# A fitted model's guesses for real and hypothetical materials (not simulated directly)

[ML-r2SCAN] Ga2Ni6Tb3 in Im-3m: mean linear thermal expansion at 300 K = 13.1 ppm/K
[ML-r2SCAN] InNbNi2 in Fm-3m: mean linear thermal expansion at 300 K = 11.8 ppm/K
[ML-r2SCAN, quasi-harmonic to first order] titanium monosilicide (TiSi) in Pnma: mean linear thermal expansion at 300 K by r2SCAN = 8.1 10⁻⁶/K
[ML-r2SCAN, quasi-harmonic to first order] Ac12La3Be2ZnGe3N21 in Pmm2: mean linear thermal expansion at 300 K by r2SCAN = 9.4 10⁻⁶/K
[ML-r2SCAN, quasi-harmonic to first order] B3Na2O8Sb in P2_1/c: mean linear thermal expansion at 300 K by r2SCAN = 12.2 10⁻⁶/K
[ML-r2SCAN, quasi-harmonic to first order] Y7NbW4Se16 in P41: mean linear thermal expansion at 300 K by r2SCAN = 9.2 10⁻⁶/K
[ML-r2SCAN, quasi-harmonic to first order] Co6Fe3Hg3Pu3Tl in I4/mmm: mean linear thermal expansion at 300 K by r2SCAN = 16.2 10⁻⁶/K
[ML-r2SCAN, quasi-harmonic to first order] Au2N3Ti4 in P-3m1: mean linear thermal expansion at 300 K by r2SCAN = 10.4 10⁻⁶/K
[ML-r2SCAN, quasi-harmonic to first order] Mn2W in Amm2: mean linear thermal expansion at 300 K by r2SCAN = 9.0 10⁻⁶/K
[ML-r2SCAN] CaYCuO3 in P21/m: mean linear thermal expansion at 300 K = 6.6 ppm/K
[ML-r2SCAN, quasi-harmonic to first order] ZrCo10B3 in Cm: mean linear thermal expansion at 300 K by r2SCAN = 10.1 10⁻⁶/K
[ML-r2SCAN, quasi-harmonic to first order] Ti5TaC6 in C2/m: mean linear thermal expansion at 300 K by r2SCAN = 5.9 10⁻⁶/K
[ML-r2SCAN, quasi-harmonic to first order] Ga2MgTe4 in Fd-3m: mean linear thermal expansion at 300 K by r2SCAN = 12.1 10⁻⁶/K
[ML-r2SCAN+rVV10] Mg3Te4Zn in P-43m: mean linear thermal expansion at 300 K = 5.9 ppm/K
[ML-r2SCAN] Sr4Au2O in I4/mmm: mean linear thermal expansion at 300 K = 17.2 ppm/K
[ML-r2SCAN, quasi-harmonic to first order] Be15Cu2Li in P-6m2: mean linear thermal expansion at 300 K by r2SCAN = 12.9 10⁻⁶/K